crystal  space group  theory  least unscreened plasma energy over polarisations [eV]
RhLa₃STe  #11  ML-r2SCAN+rVV10  1.28